Surrogate-model predictions

Within estimated HSE06 hybrid DFT, interstitial K next to interstitial O in monoclinic HfO2 in P21/c (remark: shallow levels aren't counted) is found to have a transition level above valence band (+1/-1) of 2.14 eV.